InGa4Pt5 (space group Fm-3m, No. 225), In–Pt exchange defect, charge: 0 / ML-DFT (r2SCAN) / energy required to interchange two atoms on nearby lattice sites: 1.26 eV
LaMoGe3 (space group P6_3/mmc, No. 194), Mo–Ge exchange defect, charge: 0 / ML-DFT (r2SCAN) / energy required to interchange two atoms on nearby lattice sites: 3.39 eV
NbSn2 (space group I4/mcm, No. 140), Nb–Sn exchange defect, charge: 0 / ML-DFT (r2SCAN) / energy required to interchange two atoms on nearby lattice sites: 2.62 eV
Si2TeO7 (space group P-31c, No. 163), Te–Si exchange defect, charge: 0 / ML-r2SCAN+U / energy required to interchange two atoms on nearby lattice sites: 3.54 eV
YMn2Sb2 (space group I4/mmm, No. 139), Sb–Mn exchange defect, charge: 0 / ML-DFT (r2SCAN) / energy required to interchange two atoms on nearby lattice sites: 2.71 eV
La7Pd3 (space group P6_3mc, No. 186), La–Pd exchange defect, charge: 0 / ML-DFT (r2SCAN) / energy required to interchange two atoms on nearby lattice sites: 1.88 eV
SrTm2O4 (space group Pnma, No. 62), Sr–Tm exchange defect, charge: 0 / ML-DFT (r2SCAN) / energy required to interchange two atoms on nearby lattice sites: 1.60 eV
MgCr2Se4 (space group Fd-3m, No. 227), Cr–Mg exchange defect, charge: 0 / ML-DFT (r2SCAN) / energy required to interchange two atoms on nearby lattice sites: 1.67 eV